Machine-learning estimates for known or invented materials.

ML-r²SCAN+rVV10 run on Fm-3m HfO2(111) on Fm-3m SrF2(111) (remark: this method failed a lab check) finished: work of separation = 1.21 J/m²
ML-r²SCAN with hybrid band edges run on single-layer WSe2 covered by HfxZr1−xO2 (x = 0.9) (remark: a learned potential made the glass; this method failed a lab check) finished: electron barrier = 1.48 eV
ML-r²SCAN run on cubic Li2Al5CdNi (space group P4_332, #212) finished: shear modulus = 56 GPa
ML-r²SCAN run on tetragonal Y4Pd (space group P4/nbm, #125) finished: predicted band gap = 0.00 eV
ML-r²SCAN run on CuH (space group P63mc) finished: predicted band gap = 0.66 eV
ML-r²SCAN+U run on triclinic NaMn5Zn2Sn2Se12O2 (space group P-1, #2) (remark: without LO-TO splitting) finished: highest zone-center phonon frequency = 480 cm-1
ML-r²SCAN run on glassy WO3-P2O5 (molar ratio 94.2:5.8) (remark: a learned potential made the glass) finished: static dielectric constant = 11.3
ML-r²SCAN run on monoclinic Hg4La2RuSbO12 (space group C2/m, #12), neutral La vacancy defect (VLa), lanthanum chemical potential at its upper limit finished: formation energy = 12.58 eV
ML-r²SCAN run on Hf5Ta3GeB6 (space group I4mm) (remark: without LO-TO splitting) finished: highest zone-center phonon frequency = 640 cm-1
ML-r²SCAN+rVV10 with HSE06 band edges run on monoclinic Bi2CuAlS5 (space group Cc, #9), N atom occupying a Cu lattice site (NCu) (remark: further charges may be stable) finished: transition level above valence band (+1/0) = 0.59 eV
ML-r²SCAN run on GaCu3Ag3Pd (space group R3) finished: shear modulus = 34.9 GPa
ML-r²SCAN run on monoclinic GeIr2Te3 (space group P2_1, #4), neutral Ge vacancy defect (VGe), germanium chemical potential at its upper limit finished: formation energy = 2.90 eV
ML-r²SCAN run on trigonal La2U3Ga3SiPt25 (space group P3m1, #156) finished: predicted band gap = 0.00 eV
ML-r²SCAN+rVV10 with HSE06 band edges run on CsErCdTe3 (space group Cmcm), Mg on Er's site, in the growth that favours it most (remark: further charges may be stable) finished: formation energy with Fermi level in mid gap = -0.10 eV
ML-HSE06 on a learned potential's paths run on Ag3AsS4 (space group Pmn21), Ag migration by the vacancy mechanism, charge: 1, path: the easiest finished: migration barrier = 0.34 eV
an ML model of a dielectric-dependent hybrid with spin–orbit coupling run on SrxPb1−xTiO3 (x = 0.5)/SrHfxSn1−xO3 (x = 0.5) grown on Y0.5Bi0.5ScO3(001) (remark: this method failed a lab check) finished: hole barrier from the first layer into the second = 1.66 eV
ML-r²SCAN+D3 run on glassy Te77Si23 (remark: a learned potential made the glass) finished: predicted gap without tail states = 1.20 eV
ML-r²SCAN+D3 run on amorphous Ta18Se50Te32 (remark: a learned potential made the glass) finished: predicted gap without tail states = 1.26 eV
ML-r²SCAN run on orthorhombic In2Cu3B(0 1 0) surface (space group Pmc2_1, #26) finished: work function = 4.21 eV
ML-r²SCAN+rVV10 run on Pd(111)/MoO2(010) (tugarinovite structure) stack (remark: this method failed a lab check) finished: work of separation = 1.25 J/m²
ML-HSE06 with spin–orbit coupling run on In0.3125Al0.6875As0.6875Sb0.3125/MgSe1−xTex (x = 0.5) grown on InP(001) (remark: this method failed a lab check) finished: hole barrier from the first layer into the second = 1.04 eV
ML-r²SCAN run on cubic Hf2TaMn2Mo5N10(2 1 0) surface (space group Pm-3m, #221) finished: work function = 3.94 eV
ML-r²SCAN run on glassy Ta42Se30S28 (remark: a learned potential made the glass) finished: static dielectric constant = 17.2
ML-r²SCAN run on monoclinic YPd2Ga4 (space group C2/c, #15) finished: formation energy = -0.69 eV/atom